amorphous Si80Mg20 oxynitride with 12% N; an ML model of a learned potential; density ρ: 2.4 g cm⁻³
LiYGe2Te3 (space group Cm); ML-HSE06; static dielectric constant: 53
amorphous Te93B7 oxynitride with 55% N; ML-r²SCAN with HSE06's shift (remark: a learned potential made the glass; this method failed a lab check); estimated optical gap E_opt from Tauc extrapolation: 2.3 eV
CuZnGaS3 (space group C222), S self-interstitial, at the defect's most favorable μ limit; ML-r²SCAN with HSE06 band edges (remark: further charges may be stable); formation energy for E_F in the middle of the band gap: 2.5 eV
SrBi2O4 (space group C2/m), substitutional Mn on the Bi site; ML-r²SCAN+rVV10 with HSE06 band edges (remark: further charges may be stable); (-/0) CTL above the VBM: 2.4 eV
BaZnAl2S5 (space group P2_1); ML-r2SCAN; ΔH_f: -1.5 eV/atom
cubic Na2Se(110) on top of tetragonal ZnGeAs2(110); ML-r²SCAN+rVV10 with HSE06 band edges; barrier height for holes going from the film to the substrate: -1.8 eV
ordered Mg0.25Cd0.75Te (space group I-42m), interstitial H atom, at the defect's most favorable μ limit; ML-r²SCAN+rVV10 with HSE06 band edges (remark: further charges may be stable); formation energy for E_F in the middle of the band gap: 2.0 eV
monoclinic Cu2SiS3(010) on top of hexagonal PbI2(0001) [4H polytype]; ML-r²SCAN+rVV10 with HSE06 band edges; barrier height for holes going from the film to the substrate: 0.6 eV
Ca2Si2As3P (space group C2); ML-r²SCAN and r²SCAN+rVV10; static dielectric constant: 17
TaAl4Cu5Ag2Se9S3 (space group P-1); ML-r2SCAN; CBM effective mass: 0.8 m_0
Sc2SnO5 (110) surface (space group C2/c), from the bulk band edges; ML-r2SCAN; ionisation energy: 7.3 eV
P3121 GeO2(10-10) on Pnma NdRhO3(001); ML-r²SCAN+rVV10 with HSE06 band edges (remark: 4f levels left out); barrier height for holes going from the film to the substrate: -2.6 eV
Al0.5625Ga0.4375As0.1875P0.8125/Ga0.6875In0.3125As (substrate: GaAs(001)); ML-HSE06+SOC (remark: this method failed a lab check); barrier height for holes going from the first layer to the second layer: -0.7 eV
Zr6MnBi2 (10-10) surface (space group P-62m); ML-r²SCAN+rVV10; work function φ: 3.8 eV
germanium diselenide (GeSe2) (space group P2_1/c), neutral missing Se atom, selenium chemical potential at its upper limit; ML-r2SCAN; formation energy: 1.2 eV